Formula, Space group, System, Theory, Remark, Result
OsP2, Cmce, (211) surface, ML-r2SCAN, -, surface energy 1.91 J m⁻²
a-Y0.8Zr0.2O1.6 gate dielectric on Si3Ge, -, -, ML-r2SCAN with hybrid band edges, a learned potential made the glass; this method failed a lab check, electron injection barrier 1.86 eV
calcium aluminum cobalt oxide Ca3Al4Co2O12, "P-31m, no. 162", -, ML-HSE06, -, estimated bandgap energy 4.60 eV
CdSn2As2, R-3m, (01-18) surface, ML-RPBE, -, work function φ 4.13 eV